Estimates for ideal, clean interfaces

Formula & Theory & Remark & Work of separation [J/m²] \\
\hline
spinel zinc thioaluminate (110)/cubic Ca₃BiN(110) junction & ML-estimated r2SCAN+rVV10 & - & 1.7 \\
Imm2 Cu2SnTe3(010) on Pm-3m YbIn(110) & ML-estimated r2SCAN+rVV10 & - & 1.3 \\
orthorhombic ditungsten carbide (101)/anti-ThCr2Si2-type Gd₂BiO₂(101) junction & ML-estimated r2SCAN+rVV10 & - & 2.6 \\
Pnma PtSi(100) on Pna21 BeSiN2(100) & ML-estimated r2SCAN+rVV10 & this method failed a lab check: work of separation & 2.6 \\
cubic calcium(111)/tetragonal Ti₅Si₄(001) junction & ML-estimated r2SCAN+rVV10 & - & 2 \\
tetragonal copper dialuminide (101)/rhombohedral barium hexafluorotitanate (112̄0) junction & ML-estimated r2SCAN+rVV10 & this method failed a lab check: work of separation & 0.4 \\
cubic HoTl(110)/tetragonal Nb₃Si(110) junction & ML-estimated r2SCAN+rVV10 & - & 3 \\
rock-salt holmium nitride (100)/monoclinic yttrium orthosilicate (201̄) junction & ML-estimated r2SCAN+rVV10 & - & 1 \\
F-43m NbRuSb(110) on R-3c PrAlO3(11-20) & ML-estimated r2SCAN+rVV10 & - & 1.8 \\
tetragonal strontium orthotitanate (001)/β-ThCl₄(001) junction & ML-estimated r2SCAN+rVV10 & - & 0.9 \\
fcc palladium(110)/hexagonal strontium(101̄1) junction & ML-estimated r2SCAN+rVV10 & - & 3.2 \\
Pnma Ni2Ge(001) on P-3m1 Er2O2Se(01-11) & ML-estimated r2SCAN+rVV10 & this method failed a lab check: work of separation & 1.5 \\
cubic cadmium sulfide (100)/half-Heusler LiAlSi(100) junction & ML-estimated r2SCAN+rVV10 & - & 2.2 \\
cubic YPd₃(100)/orthorhombic nickel monosilicide (111) junction & ML-estimated r2SCAN+rVV10 & - & 3.8 \\
Fd-3m Si(111) on P212121 Ag2SiO3(010) & ML-estimated r2SCAN+rVV10 & - & 2.6 \\
tetragonal cobalt distannide (101)/tetragonal CuAu(101) junction & ML-estimated r2SCAN+rVV10 & - & 2 \\
α-Pt₂Si(112)/sulvanite-type copper vanadium selenide (110) junction & ML-estimated r2SCAN+rVV10 & this method failed a lab check: work of separation & 1.2 \\
cubic V₃Ge(100)/CsCl-type SmRh(100) junction & ML-estimated r2SCAN+rVV10 & - & 4.6 \\
cubic RuGe(100)/spinel zinc thioaluminate (110) junction & ML-estimated r2SCAN+rVV10 & - & 1 \\
rhombohedral RbTmO₂(101̄4)/tetragonal zinc germanium phosphide (110) junction & ML-estimated r2SCAN+rVV10 & - & 0.8 \\
cubic gallium antimonide (100)/half-Heusler LiAlGe(110) junction & ML-estimated r2SCAN+rVV10 & - & 0.8 \\
fcc aluminum(111)/orthorhombic Sr₂Sn(100) junction & ML-estimated r2SCAN+rVV10 & this method failed a lab check: work of separation & 1.1 \\
rhombohedral Pt₂Te₃(0001)/cubic YPd₃(110) junction & ML-estimated r2SCAN+rVV10 & - & 1.7 \\
hexagonal NbAu₂(101̄0)/tetragonal magnesium fluoride (101) junction & ML-estimated r2SCAN+rVV10 & this method failed a lab check: work of separation & 1.5 \\
fluorite-type PtIn₂(111)/cubic trimolybdenum silicide (111) junction & ML-estimated r2SCAN+rVV10 & - & 2.6 \\
trigonal hafnium ditelluride (0001)/cubic LaZn(111) junction & ML-estimated r2SCAN+rVV10 & - & 1.2 \\
MoSi2-type TaNi₂(110)/hexagonal boron nitride (0001) junction & ML-estimated r2SCAN+rVV10 & this method failed a lab check: work of separation & 0.7 \\
hcp erbium(101̄0)/NaTl-type LiGa(100) junction & ML-estimated r2SCAN+rVV10 & - & 2.2 \\
P4/mbm Nb3Si2(110) on Pm-3m HoRh(110) & ML-estimated r2SCAN+rVV10 & - & 3.6 \\
orthorhombic indium oxyfluoride (101)/orthorhombic calcium chloride (100) junction & ML-estimated r2SCAN+rVV10 & - & 0.8 \\
CsCl-type PrHg(100)/trigonal platinum diselenide (0001) junction & ML-estimated r2SCAN+rVV10 & - & 2.4 \\
orthorhombic strontium hafnate (001)/silica(100) [I4̄2d] junction & ML-estimated r2SCAN+rVV10 & - & 2.2 \\